Surrogate-model predictions for possibly hypothetical materials:

* AlCs$_2$H$_6$Li in #166: ML-DFT (r2SCAN) highest polar LO phonon frequency 1355 cm⁻¹
* Ba$_3$O$_7$Sc$_2$ in #14: ML-DFT (r2SCAN) highest polar LO phonon frequency 765 cm⁻¹
* As$_4$O$_7$ in #2: ML-PBEsol+U highest polar LO phonon frequency 914 cm⁻¹
* CaMoNa$_2$O$_4$ in #31: ML-r2SCAN and PBEsol highest polar LO phonon frequency 725 cm⁻¹
* Ca3ScTi3SbO9 in P63/mmc: ML-DFT (r2SCAN) highest polar LO phonon frequency 800 cm⁻¹
* BrClF$_8$Rb$_2$ in #71: ML-PBEsol+U highest polar LO phonon frequency 637 cm⁻¹
* BaPd$_2$S$_3$ in #92: ML-DFT (r2SCAN) highest polar LO phonon frequency 395 cm⁻¹
* Rb2NaVS4 in Fddd: ML-r2SCAN and r2SCAN+rVV10 highest polar LO phonon frequency 506 cm⁻¹